Q: What does ML-r2SCAN+rVV10 with HSE06 band edges give for the tetragonal CaHCl(001)/monoclinic BiVO4(11-1) heterointerface, lattice match 3?
A: The valence band discontinuity ΔE_v (positive if higher in CaHCl) is -0.5 eV.

Task: estimate the ML-r2SCAN+rVV10 and PBEsol+U result for Mg2GeSe4 (Pnma).
Answer: static ε_r 11

Task: estimate the ML-r2SCAN+rVV10 result for a monoclinic ZnP2(311) slab (C2/m, No. 12).
Answer: WF 5.0 eV

Task: estimate the ML-r2SCAN with HSE06 band edges result for interstitial O in BaTiO3 (R-3c) (in the growth that favours it most) (remark: further charges may be stable).
Answer: formation energy (E_F = E_g/2) 2.9 eV

Task: estimate the ML-HSE06+SOC result for the CdTe0.8125Se0.1875/Hg0.6875Cd0.3125S0.6875Te0.3125 heterojunction, strained to MgSe0.1875Te0.8125 (110) (remark: this method failed a lab check).
Answer: conduction band discontinuity ΔE_c (positive if higher in Hg0.6875Cd0.3125S0.6875Te0.3125) -1.2 eV

Task: estimate the ML-r2SCAN+rVV10 with HSE06 band edges result for Se substituting for P in monoclinic Sr2ZnBiP (P2_1/m, No. 11) (remark: further charges may be stable).
Answer: (1+/0) thermodynamic transition level above the valence band edge 0.8 eV

Q: What does ML-HSE06+SOC give for the Al0.625In0.375P/Ga0.5625In0.4375As heterojunction, strained to InP (001) (remark: this method failed a lab check)?
A: The conduction band discontinuity ΔE_c (positive if higher in In0.4375Ga0.5625As) is -0.5 eV.

Q: What does ML-r2SCAN give for amorphous B2O3–MgO (68.1 mol% B2O3, 31.9 mol% MgO) (remark: a learned potential made the glass)?
A: The static dielectric constant ε_0 is 4.7.

Task: estimate the ML-HSE06 result for orthorhombic MgYCuO3 (Cmcm, No. 63).
Answer: ε_∞ 3.8

Q: What does ML-r2SCAN give for Sc3Ni6Zn2 (Im-3m)?
A: The estimated band gap is 0.0 eV.

Q: What does ML-r2SCAN+rVV10 give for Au(111) on a B-terminated aluminium diboride-structured AlB2(10−14) substrate (remark: this method failed a lab check)?
A: The W_sep is 2.4 J m⁻².

Q: What does ML-r2SCAN+rVV10 with HSE06 band edges give for the hexagonal SrAg5(10-10)/orthorhombic SrSi6N8(100) interface (remark: this method failed a lab check)?
A: The n-type SBH is 1.9 eV.

Q: What does ML-r2SCAN+rVV10 give for Ca6Hg3Ge3TeI22 (Cc)?
A: The CBM effective mass is 1.0 mₑ.

Task: estimate the ML-r2SCAN result for trigonal BaGaIO6 (P312, No. 149) (remark: without LO-TO splitting).
Answer: top zone-centre optical mode 707 cm^-1

Q: What does ML-HSE06+SOC give for the Ga0.5Al0.5As/Sn0.0625Ge0.9375 heterojunction, strained to Al0.6875Ga0.3125As (001) (remark: this method failed a lab check)?
A: The conduction band discontinuity ΔE_c (positive if higher in Ge0.9375Sn0.0625) is -0.4 eV.

Q: What does ML-r2SCAN+rVV10 give for V18H36Li4N8O6Pt (P-1)?
A: The CBM effective mass is 8 mₑ.

Task: estimate the ML-r2SCAN+rVV10 result for the (001) surface of Cu2SiTeSe3 (P-42m).
Answer: surface energy γ 0.4 J m⁻²

Q: What does ML-r2SCAN+rVV10 give for rhombohedral LaAlO3(0001)/trigonal HfS2(0001) (remark: this method failed a lab check)?
A: The W_sep is 0.3 J m⁻².

Q: What does ML-r2SCAN give for tetragonal ScAl6Ga3Ni2 (I4_1/amd, No. 141)?
A: The estimated band gap is 0.0 eV.

Task: estimate the ML-r2SCAN+rVV10 result for Na(110) on a TiSi2(010) (C49 type) substrate (remark: this method failed a lab check).
Answer: W_sep 1.1 J m⁻²

Q: What does an ML model of a dielectric-dependent hybrid+SOC give for the Ag0.5K0.5NbO3/Ca0.5Sr0.5TiO3 heterojunction, strained to KTa0.5Sb0.5O3 (001) (remark: this method failed a lab check)?
A: The valence band discontinuity ΔE_v (positive if higher in K0.5Ag0.5NbO3) is 0.2 eV.

Task: estimate the ML-r2SCAN result for Ti5N7 (P4/mmm).
Answer: heat of formation -1.5 eV atom⁻¹

Q: What does ML-r2SCAN give for monoclinic NiPd8Rh5Au7 (C2/c, No. 15)?
A: The intraband plasma frequency is 3.9 eV.

Task: estimate the ML-r2SCAN result for triclinic Na2W4O13 (P-1, No. 2).
Answer: optical dielectric constant calculated with r2SCAN 4.3